Properties predicted by machine learning for possibly hypothetical materials (not first-principles results):

Calculations on the FeTiTe4 bilayer with ML-r2SCAN+rVV10 (remark: this method failed a lab check) yield a work of separation of 0.372 J/m².

Calculations on the TaFe2Te2 bilayer with ML-r2SCAN+rVV10 (remark: this method failed a lab check) yield a work of separation of 0.370 J/m².

With ML-r2SCAN+rVV10, we obtain for bilayer Ti2PSe2 (remark: this method failed a lab check) a work of separation of 0.374 J/m².

Calculations on bilayer NbO2I with ML-r2SCAN+rVV10 (remark: this method failed a lab check) yield a work of separation of 0.267 J/m².

Calculations on the TaRuSe4 bilayer with ML-r2SCAN+rVV10 (remark: this method failed a lab check) yield a work of separation of 0.360 J/m².

With ML-r2SCAN+rVV10, we obtain for the PbTe2Se4 bilayer (remark: this method failed a lab check) a work of separation of 0.329 J/m².

With ML-r2SCAN+rVV10, we obtain for the LuHCl bilayer (remark: this method failed a lab check) a work of separation of 0.236 J/m².

With ML-r2SCAN+rVV10, we obtain for the InSb2S4Cl bilayer (remark: this method failed a lab check) a work of separation of 0.412 J/m².

With ML-r2SCAN+rVV10, we obtain for the CuSe2Cl bilayer (remark: this method failed a lab check) a work of separation of 0.284 J/m².

With ML-r2SCAN+rVV10, we obtain for the NbTe2Br2 bilayer (remark: this method failed a lab check) a work of separation of 0.239 J/m².

With ML-r2SCAN+rVV10, we obtain for bilayer RbBr(H2O)2 (remark: this method failed a lab check) a work of separation of 0.420 J/m².

Calculations on the Ta2Rh3Te5 bilayer with ML-r2SCAN+rVV10 (remark: this method failed a lab check) yield a work of separation of 0.373 J/m².

With ML-r2SCAN+rVV10, we obtain for the TaNi2Te2 bilayer (remark: this method failed a lab check) a work of separation of 0.371 J/m².

Calculations on the GeI2 bilayer with ML-r2SCAN+rVV10 (remark: this method failed a lab check) yield a work of separation of 0.202 J/m².

Calculations on the BiAsO4 bilayer with ML-r2SCAN+rVV10 (remark: this method failed a lab check) yield a work of separation of 0.437 J/m².

With ML-r2SCAN+rVV10, we obtain for the CuInP2Se6 bilayer (remark: this method failed a lab check) a work of separation of 0.277 J/m².

Calculations on the Ni2SbSe2 bilayer with ML-r2SCAN+rVV10 (remark: this method failed a lab check) yield a work of separation of 0.492 J/m².

With ML-r2SCAN+rVV10, we obtain for bilayer BaBiSe2F (remark: this method failed a lab check) a work of separation of 0.324 J/m².

With ML-r2SCAN+rVV10, we obtain for the IO2 bilayer (remark: this method failed a lab check) a work of separation of 0.583 J/m².

With ML-r2SCAN+rVV10, we obtain for the GaRuSe4 bilayer (remark: this method failed a lab check) a work of separation of 0.420 J/m².

Calculations on the CdInCl4 bilayer with ML-r2SCAN+rVV10 (remark: this method failed a lab check) yield a work of separation of 0.202 J/m².

Calculations on two-layer Ho2Se3 (bulk space group 2) with ML-r2SCAN+rVV10 (remark: this method failed a lab check) yield a work of separation of 0.285 J/m².

With ML-r2SCAN+rVV10, we obtain for the NbS2I2 bilayer (remark: this method failed a lab check) a work of separation of 0.225 J/m².

Calculations on bilayer TaOTe2 with ML-r2SCAN+rVV10 (remark: this method failed a lab check) yield a work of separation of 0.346 J/m².

With ML-r2SCAN+rVV10, we obtain for the Mn(OH)2 bilayer (remark: this method failed a lab check) a work of separation of 0.568 J/m².

Calculations on the ClO3F bilayer with ML-r2SCAN+rVV10 (remark: this method failed a lab check) yield a work of separation of 0.150 J/m².

Calculations on the ZrSeTe bilayer with ML-r2SCAN+rVV10 (remark: this method failed a lab check) yield a work of separation of 0.300 J/m².

Calculations on the SbAsO4 bilayer with ML-r2SCAN+rVV10 (remark: this method failed a lab check) yield a work of separation of 0.436 J/m².

With ML-r2SCAN+rVV10, we obtain for bilayer GaSiS3 (remark: this method failed a lab check) a work of separation of 0.248 J/m².

With ML-r2SCAN+rVV10, we obtain for the VO2I bilayer (remark: this method failed a lab check) a work of separation of 0.280 J/m².

With ML-r2SCAN+rVV10, we obtain for the TaPd2Se3 bilayer (remark: this method failed a lab check) a work of separation of 0.368 J/m².

Calculations on bilayer NbNiSe5 with ML-r2SCAN+rVV10 (remark: this method failed a lab check) yield a work of separation of 0.353 J/m².